Machine-learning estimates, not calculations

{"formula": "cubic GaSb", "case": "defect pair of a Ca-on-Ga substitution and a Ta-on-Ga substitution (CaGa–TaGa)", "xc": "surrogate hybrid DFT (HSE06)", "binding energy of the complex (neutral defects, positive if bound) [eV]": 0.06}
{"formula": "monoclinic HfO2", "case": "defect pair of a Fe-on-Hf substitution and a W-on-Hf substitution (FeHf–WHf)", "xc": "estimated hybrid DFT (HSE06)", "binding energy of the complex (Fe_Hf^{0} + W_Hf^{2+} ⇌ (Fe_Hf–W_Hf)^{2+}, positive if bound) [eV]": 0.1}